bilayer Sb2Se3; ML-r²SCAN+rVV10 (remark: this method failed a lab check); ideal work of separation 0.302 J m-2
bilayer Fe2S3; ML-r²SCAN+rVV10 (remark: this method failed a lab check); ideal work of separation 0.362 J m-2